Predictions of a model fitted to DFT for materials that may not exist (not first-principles results).

When amorphous Zn47In30Ge23 oxide is calculated with ML-r²SCAN+rVV10 (remark: a learned potential made the glass), the density is 5.74 g/cm³. We ran ML-r²SCAN+rVV10 with HSE06 band edges on the O_{S} defect in tetragonal Ag2HgSnS4 (space group I-42m) (remark: further charges may be stable) and found that its transition level above valence band (0/-1) is 1.14 eV. When a solid solution of carbon in nickel at a temperature of 900 K is calculated with ML-DFT (r2SCAN), the free energy of segregation to grain boundaries is -0.79 eV. When rhombohedral AlCr(BO3)2 (space group R-3) is calculated with ML-r²SCAN+U and HSE06, the static dielectric constant is 8.1. We ran ML-DFT (r2SCAN) on TiIr3 on AlGaAs2(110) and found that its interface energy is 0.78 J/m². When orthorhombic K3AgS2 (space group Ibam) is calculated with ML-hybrid DFT (HSE06), the predicted band gap is 3.04 eV. When YSe on c-BN(001) is calculated with ML-DFT (r2SCAN), the interface energy is 3.09 J/m². When the Sb_{Si} defect in beta-silicon triboride is calculated with ML-r²SCAN with HSE06 band edges (remark: further charges may be stable), the transition level above valence band (+1/0) is 2.05 eV. We ran ML-DFT (r2SCAN) on a (112)-oriented tetragonal MnBi2 surface (space group I4/mcm) and found that its surface energy is 0.40 J/m2. We ran ML-r²SCAN+rVV10 on a learned potential's paths on diffusion of interstitial tellurium in cubic MgCu3Te4 (space group P-43m) (path: the easiest) and found that its migration barrier is 0.29 eV. When amorphous AlWTaOx (Al:W:Ta = 65:25:10) is calculated with ML-r²SCAN with HSE06's shift (remark: a learned potential made the glass; this method failed a lab check), the predicted Tauc gap is 4.33 eV. We ran ML-r²SCAN+rVV10 with HSE06 band edges on tetragonal PrOI(001) on orthorhombic Sr2Nb2O7(010) (remark: 4f levels left out) and found that its valence offset (film less substrate) is 0.71 eV. When monoclinic Ba15PtO16 (space group Cm) is calculated with ML-r²SCAN+U, the bulk modulus is 72 GPa. When a (110)-oriented tetragonal Ti8In4Ni9Pd27 surface (space group P4/mmm) is calculated with ML-DFT (r2SCAN), the work function is 4.52 eV. When Zr3Zn4Ga2 (space group P-3m1) is calculated with ML-DFT (r2SCAN), the formation energy is -0.42 eV/atom. When a (01-11)-oriented portlandite CaO2H2 surface is calculated with ML-r²SCAN+rVV10, the surface energy is 0.41 J/m2. When a (0001)-oriented rhombohedral Bi2CaTe4 surface (space group R-3m) (from the bulk band edges) is calculated with ML-r²SCAN+rVV10, the ionization energy is 5.31 eV. We ran ML-DFT (r2SCAN) on amorphous Sb94Sr6 oxynitride with 12% N (remark: a learned potential made the glass) and found that its formation energy is -1.58 eV/atom. When a (001)-oriented orthorhombic Mg2Tl6CdHgS13 surface (space group Pmm2) is calculated with ML-r²SCAN+rVV10, the ionization energy is 6.06 eV. When the Fe_{W} defect in hexagonal WS2 (tungsten disulphide) (space group P63/mmc) is calculated with ML-hybrid DFT (HSE06) (remark: further charges may be stable), the transition level above valence band (0/-1) is 0.53 eV. When tetragonal La7Sc7AgIrS23 (space group I-4) is calculated with ML-HSE06+D3, the predicted band gap is 2.14 eV. When tetragonal Na2HgO2(001) on rhombohedral InGaZnO4(11-20) is calculated with ML-r²SCAN+rVV10 with HSE06 band edges, the valence offset (film less substrate) is 0.39 eV. When tetragonal Li16Zr7Cu14Pd2Se29 (space group I-42m) is calculated with ML-r²SCANh (remark: without LO-TO splitting), the highest zone-center phonon frequency is 410 cm-1. When a (010)-oriented orthorhombic Gd3Pt surface (space group Pnma) is calculated with an ML model of the study of adsorption in HSE06 (starting from r²SCAN's structures), the adsorption energy of H by HSE06 is -1.01 eV. When KSb(MoO4)2 (space group P21/c) is calculated with ML-DFT (r2SCAN), the hole mass is 5.8 m_e. When tetragonal Ti5Fe3CuW (space group P4/mmm) is calculated with ML-DFT (r2SCAN), the plasma frequency is 3.74 eV. We ran ML-hybrid DFT (HSE06) on YGaIrO6 (space group Pca21) and found that its electronic permittivity is 6.34. When a (001)-oriented tetragonal U2CoAl4Mn2 surface (space group I4/mmm) is calculated with ML-DFT (r2SCAN), the work function is 3.15 eV. We ran ML-r²SCAN+U and HSE06 on orthorhombic LaFeSe3 (space group Pnma) and found that its electronic permittivity is 12.3. When CoGa2Br6Cl2 (space group C2/m) is calculated with ML-hybrid DFT (HSE06), the predicted band gap is 3.74 eV. We ran ML-DFT (r2SCAN) on K7RbV2O8F2 (space group P21/c) and found that its hole mass is 23.0 m_e. We ran an ML model of a dielectric-dependent hybrid+SOC on β-Al1.25In0.25Ga0.5O3/β-Al0.25In0.5Ga1.25O3 on β-In0.25Ga1.75O3(−201) (remark: this method failed a lab check) and found that its hole barrier from the first layer into the second is -0.45 eV.